Estimates for ideal, clean interfaces

According to surrogate r²SCAN+rVV10, Rb2Se3(110) (Cmc2_1) grown on Mg3Sb2(0001) (P-3m1) has an interfacial work of separation of 0.6 J/m^2. At the surrogate r²SCAN+rVV10 level, Ti3SiC2(0001) (P6_3/mmc) grown on KCl(100) (Fm-3m) (remark: this method failed a lab check: work of separation) shows an interfacial work of separation of 0.2 J/m^2. At the surrogate r²SCAN+rVV10 level, a Ca(111)/YB6(111) (calcium hexaboride type) stack (remark: this method has passed no lab check, and failed one on pairs that react) shows an interfacial work of separation of 1.7 J/m^2. According to surrogate r²SCAN+rVV10, I41/amd Sn(100) on Fm-3m SrTe(100) (remark: this method failed a lab check: work of separation) has an interfacial work of separation of 0.5 J/m^2. According to surrogate r²SCAN+rVV10, R-3m HgIn(10-14) on P4/nmm LiOH(001) (remark: this method failed a lab check: work of separation) has an interfacial work of separation of 0.3 J/m^2. At the surrogate r²SCAN+rVV10 level, Pm-3m LiTl(110) on Cmce CoGe2(110) shows an interfacial work of separation of 1.7 J/m^2. According to surrogate r²SCAN+rVV10, CoB(001) (Pnma) grown on MgAl2C2(0001) (P-3m1) (remark: this method failed a lab check: work of separation) has an interfacial work of separation of 2.8 J/m^2. According to surrogate r²SCAN+rVV10, Pm-3m Sc3InN(100) on P-3m1 Sb2Te(0001) has an interfacial work of separation of 2.4 J/m^2. According to surrogate r²SCAN+rVV10, Ta(110) (Im-3m) grown on PdGe(111) (Pnma) has an interfacial work of separation of 4.1 J/m^2. According to surrogate r²SCAN+rVV10, ZnCN2(110) (I-42d) grown on Li2Se(110) (Fm-3m) has an interfacial work of separation of 0.8 J/m^2. According to surrogate r²SCAN+rVV10, Cu(100) (Fm-3m) grown on ZrTe(10-11) (P-6m2) has an interfacial work of separation of 2.5 J/m^2. According to surrogate r²SCAN+rVV10, Co2Si(001) (Pnma) grown on GaN(110) (F-43m) (remark: this method failed a lab check: work of separation) has an interfacial work of separation of 2 J/m^2. At the surrogate r²SCAN+rVV10 level, P4/mmm NbIr(100) on Pm-3m CoGa(110) shows an interfacial work of separation of 4.6 J/m^2. According to surrogate r²SCAN+rVV10, Pm-3m KMgF3(100) on I4/mmm Ba2SnO4(001) has an interfacial work of separation of 2 J/m^2. According to surrogate r²SCAN+rVV10, Lu(10-11) (P6_3/mmc) grown on In(001) (I4/mmm) has an interfacial work of separation of 2.4 J/m^2. According to surrogate r²SCAN+rVV10, ScNi2(110) (Fd-3m) grown on Pd3Sn(111) (Pm-3m) has an interfacial work of separation of 3.5 J/m^2. According to surrogate r²SCAN+rVV10, a Sr(001)/AlF3(01−12) (rhombohedral trifluoride type) stack (remark: this method failed a lab check: a work of adhesion's change between two substrates) has an interfacial work of separation of 0.8 J/m^2. At the surrogate r²SCAN+rVV10 level, CuSe2(101) (Pnnm) grown on AuI(001) (P4_2/ncm) (remark: this method failed a lab check: work of separation) shows an interfacial work of separation of 0.3 J/m^2. According to surrogate r²SCAN+rVV10, Ti(0001) (P6_3/mmc) grown on Pr2O2Te(103) (I4/mmm) (remark: this method failed a lab check: work of separation) has an interfacial work of separation of 2.1 J/m^2. According to surrogate r²SCAN+rVV10, TiAl(101) (P4/mmm) grown on Pm(0001) (P6_3/mmc) has an interfacial work of separation of 2.6 J/m^2. According to surrogate r²SCAN+rVV10, TaSb2(001) (C2/m) grown on PtSn2(110) (Fm-3m) has an interfacial work of separation of 2 J/m^2. At the surrogate r²SCAN+rVV10 level, Ba2CaWO6(112) (I4/m) grown on LaScO3(001) (Pnma) shows an interfacial work of separation of 2.8 J/m^2. According to surrogate r²SCAN+rVV10, Er(0001) (P6_3/mmc) grown on Y5Si3(10-10) (P6_3/mcm) has an interfacial work of separation of 2.6 J/m^2. At the surrogate r²SCAN+rVV10 level, Au(111) (Fm-3m) grown on LaPd3(111) (Pm-3m) shows an interfacial work of separation of 2.8 J/m^2. According to surrogate r²SCAN+rVV10, P63/mmc Ti2AlC(0001) on P-1 Nb2Se9(010) (remark: this method failed a lab check: work of separation) has an interfacial work of separation of 3.6 J/m^2. At the surrogate r²SCAN+rVV10 level, P6/mmm MgB2(10-11) on Fm-3m Co2FeAl(110) shows an interfacial work of separation of 3.2 J/m^2. At the surrogate r²SCAN+rVV10 level, R3m ZrCl2(0001) on Fm-3m RbF(100) shows an interfacial work of separation of 0.1 J/m^2. At the surrogate r²SCAN+rVV10 level, YMg(110) (Pm-3m) grown on CoSi(110) (P2_13) shows an interfacial work of separation of 3 J/m^2. At the surrogate r²SCAN+rVV10 level, Ir(100) (Fm-3m) grown on MnPd(101) (P4/mmm) shows an interfacial work of separation of 4.6 J/m^2. At the surrogate r²SCAN+rVV10 level, LaSb5O12(10-14) (R-3m) grown on Cs2SnCl6(110) (Fm-3m) shows an interfacial work of separation of 0.3 J/m^2. According to surrogate r²SCAN+rVV10, Ni2Si(101) (Pnma) grown on Ti5Se4(110) (I4/m) has an interfacial work of separation of 1.9 J/m^2. According to surrogate r²SCAN+rVV10, PdGa(110) (P2_13) grown on MgNb2O6(010) (Pbcn) (remark: this method failed a lab check: work of separation) has an interfacial work of separation of 1 J/m^2.